YbZr2Ir9 (C2/m); ML-DFT (r2SCAN); C$_{12}$: 208 GPa